1. La-Au compound La₃Au (#62): ML-DFT-r2SCAN shear modulus 12.6 GPa
2. Ag on In2AsP(001): ML-DFT-r2SCAN interface energy 0.74 J/m²